Estimates, from a fitted model

# ML-estimated band gap [eV]; ML-estimated melting point [kelvins]; ML-estimated atomic volume [Å³]
Na11LiV4O16 is 3.61, 1145, 13.37
P63mc As3Zn2Sb is 0.80, 941, 24.2
Sr₃SbP is 1.29, 1706, 33.4
Sr₃GeSb₂Se₇.₆S₀.₄ is 1.19, 1101, 27.7
Gd₂Ti₂Se₂Te₀.₆O₄.₄ is 0.74, 1727, 17.42
MgAlS(BS3) is 3.83, 1233, 18.55
InSnAsS is 0.60, 959, 24.8
MnSn9O19.98S0.02 is 3.59, 1889, 11.71
Cu₁.₃₄Fe₀.₆₆O is 1.33, 1339, 11.78
orthorhombic Cs₂PbSe₂ (Ibam) is 1.92, 979, 40.8
In₀.₉₉₇₉Fe₀.₀₀₂₁N is 0.82, 1685, 15.32
InGe0.1Sb0.9 is 0.19, 727, 33.1
tetragonal CuBr₀.₁₆I₁.₈₄ (P4₂/mnm) is 1.55, 654, 32.1
Bi₁.₅₈Sb₀.₄₂YO₄Cl is 2.21, 1377, 16.43
tetragonal CoIO (P4/nmm) is 2.23, 1072, 20.4
Cs₂In₀.₀₃Sn₀.₉₇I₅.₉₁ is 1.25, 716, 44.4